Crystal	Space group	Case	Functional	Result
Hf3TiTe2(111)	P4mm	-	ML-r²SCAN	tensile surface stress τ averaged over in-plane directions 0.89 N/m
Na2SeBr6	P4/mnc	(100) surface, from the bulk band edges	ML-r2SCAN+rVV10	electron affinity (EA) 4.81 eV
SrCo2Sb2	I4/mmm	-	ML-r²SCAN	λ × ρ0 19.1 ×10⁻¹⁶ Ω m²
CaPdGe2	Cmcm	-	ML-r²SCAN	ε″ (interband, 0.5 eV) 44.6
ZnGaAs	F-43m	-	ML-r²SCAN	density of states at the Fermi level with spin-orbit coupling 0.0415 per eV per atom
CeGe3Bi2Au3Se10	C2/c	-	ML-r2SCAN+rVV10	conduction-band density-of-states effective mass 0.62 m₀
LaIn2V2	I4/mmm	-	ML-r²SCAN	R at the reflectance dip 47.6 %
Mg2AlIn3I16	Pc	-	ML-r2SCAN+rVV10	maximum phonon gap width Δω_max 100 cm-1